Values estimated by a neural network for real and hypothetical materials (not first-principles results).

We ran ML-r²SCAN+rVV10 on cubic Au (111) deposited on hexagonal LiNbO2 (0001), fit 2 (remark: this method failed a lab check) and found that its work of separation is 1.11 J/m². We ran ML-r2SCAN on Pd2VTe3 in P21/m and found that its bulk modulus is 28.5 GPa. When ZrPtIrAl in F-43m is calculated with ML-r2SCAN, the formation energy is -0.96 eV per atom. When the interface of Hg0.4375Cd0.5625Se with Hg0.4375Zn0.5Mg0.0625Se0.8125Te0.1875, coherently strained to (001)-oriented Zn0.375Cd0.625Se is calculated with ML-HSE06+SOC (remark: this method failed a lab check), the electron barrier from the first layer into the second is 0.39 eV. We ran ML-r²SCAN+rVV10 on cubic BN (110) deposited on cubic PbSe (100) (remark: this method failed a lab check) and found that its work of separation is 0.40 J/m². We ran ML-r2SCAN on a-SiO2 with a V3Sc overlayer (remark: a learned potential made the glass) and found that its unrelaxed work of separation is 3.10 J/m². When the (101) surface plane of RuNb35N18 in P1 is calculated with ML-r2SCAN, the surface energy is 2.71 J/m². We ran ML-r2SCAN on a film of Ta2B on AlN (10-10) and found that its interface energy is 2.85 J/m². When non-crystalline SiYLaON (19.4 at.% Si, 16.7 at.% Y, 1.9 at.% La, 52.7 at.% O and 9.3 at.% N) is calculated with an ML model of a learned potential, the density is 4.04 g/cm³. We ran ML-r²SCAN with HSE06 band edges on the Cl self-interstitial in ordered Na0.375Li0.625Cl in R-3m (remark: further charges may be stable) and found that its transition level above valence band (0/-1) is 2.68 eV. We ran ML-r2SCAN on a neutral Pt vacancy in La18EuCo3Pd2Pt6 in R3 (Pt-rich) and found that its formation energy is 2.95 eV. When CuSn10TeP4O24 in I4/mmm is calculated with ML-HSE06, on the structure from r²SCAN+U, the electronic permittivity is 4.32. We ran ML-r²SCAN+rVV10 on the (P_Si + Si_P) defect complex in Ba3Si2P4 in C2/c (charge: 0) and found that its energy to exchange two nearby atoms is 1.49 eV. We ran ML-r2SCAN on AmB4O8 in C2/c and found that its mean electron effective mass is 14.2 electron masses. We ran ML-r²SCAN+rVV10 on an Ag (111) contact to monolayer h-BN and found that its unrelaxed work of separation is 0.41 J/m². We ran ML-r²SCAN+rVV10 on NiFeGa2 in P-3m1 and found that its estimated band gap is 0.00 eV.